Estimated by a model fitted to DFT

crystal & method & remark & W$_{sep}$ [J/m^2] \\
\hline
Ru(10$\bar{1}$0) deposited on CsS(011) & estimated r2SCAN+rVV10 & this method failed a lab check: work of separation & 1.56 \\
NiSi$_2$(110) deposited on Ca$_3$WO$_6$(001) & estimated r2SCAN+rVV10 & this method failed a lab check: work of separation & 1.31 \\
Ti$_6$O(0001) deposited on AuSn(0001) & estimated r2SCAN+rVV10 & - & 3.6 \\
P63/mmc Ru(0001) on Pm-3m ThRh3(111) & estimated r2SCAN+rVV10 & - & 4.31 \\
Fe$_3$Si(111) deposited on Nb(100) & estimated r2SCAN+rVV10 & - & 4.77 \\
Bi(0001) deposited on TmMg(100) & estimated r2SCAN+rVV10 & - & 1.86 \\
Cu(111) deposited on Ar(111) & estimated r2SCAN+rVV10 & this method failed a lab check: work of separation & 0.22 \\
P63/mmc Zr(0001) on I-42d CuPN2(100) & estimated r2SCAN+rVV10 & this method failed a lab check: work of separation & 4.28 \\
Gd$_3$BiO$_3$(100) deposited on WSe$_2$(0001) & estimated r2SCAN+rVV10 & - & 0.34 \\
NiAs(10$\bar{1}$0) deposited on t-ZrO$_2$(001) & estimated r2SCAN+rVV10 & this method failed a lab check: work of separation & 0.37 \\
ZrW$_2$(110) deposited on MgSe$_2$(110) & estimated r2SCAN+rVV10 & this method failed a lab check: work of separation & 3.48 \\
P42/mnm MgSb2O6(101) on R-3c GaF3(10-14) & estimated r2SCAN+rVV10 & - & 1.08 \\
P4/mmm CoPt(100) on Cmcm ScSi(001) & estimated r2SCAN+rVV10 & - & 4.11 \\
Pm-3m HoMg(100) on I4/mmm Pt2Si(100) & estimated r2SCAN+rVV10 & - & 3.77 \\
Fm-3m Ir(110) on Pnma BiCuS2(001) & estimated r2SCAN+rVV10 & this method failed a lab check: work of separation & 2.47 \\
PrHg(111) deposited on Co$_2$Si(001) & estimated r2SCAN+rVV10 & - & 2.7 \\
SrCO$_3$(001) deposited on CaI$_2$(0001) & estimated r2SCAN+rVV10 & - & 0.21 \\
Ta$_5$N$_6$(0001) deposited on body-centered cubic W(110) & estimated r2SCAN+rVV10 & - & 2.96 \\
ScS(100) deposited on VB(010) & estimated r2SCAN+rVV10 & - & 2.38 \\
MoGe$_2$(001) deposited on LiO(0001) & estimated r2SCAN+rVV10 & this method failed a lab check: work of separation & 0.99 \\
TiN(001)–YAlO$_3$(100) (orthorhombic perovskite structure) interface & estimated r2SCAN+rVV10 & this method failed a lab check: a work of adhesion's change between two substrates & 1.4 \\
I4/mmm TiGa3(001) on Fm-3m PtIn2(111) & estimated r2SCAN+rVV10 & - & 1.96 \\
HoS(100) deposited on K$_2$S(111) & estimated r2SCAN+rVV10 & this method failed a lab check: work of separation & 0.34 \\
AgMg(110)–Zr-terminated Zr$_2$SnC(0001) (211 MAX structure) interface & estimated r2SCAN+rVV10 & this method has passed no lab check, and failed one on pairs that react & 2.72 \\
V$_3$Si(100) deposited on NaI(110) & estimated r2SCAN+rVV10 & this method failed a lab check: work of separation & 0.77 \\
AuSn$_4$(010) deposited on HoTl(111) & estimated r2SCAN+rVV10 & - & 2.05 \\
Mg$_2$Sn(111) deposited on GaAs(110) & estimated r2SCAN+rVV10 & - & 0.68 \\
Fm-3m Ir(100) on P63/mmc Mg(0001) & estimated r2SCAN+rVV10 & - & 4.5 \\
LaYO$_3$(100) deposited on KNiF$_3$(100) & estimated r2SCAN+rVV10 & - & 1.19 \\
Ru(10$\bar{1}$0) deposited on Au(100) & estimated r2SCAN+rVV10 & - & 3.4 \\
Ba$_3$SnO(100) deposited on YB$_2$(11$\bar{2}$0) & estimated r2SCAN+rVV10 & - & 1.66 \\
Au(100) deposited on SiC(100) [F$\bar{4}$3m] & estimated r2SCAN+rVV10 & this method failed a lab check: work of separation & 3.5 \\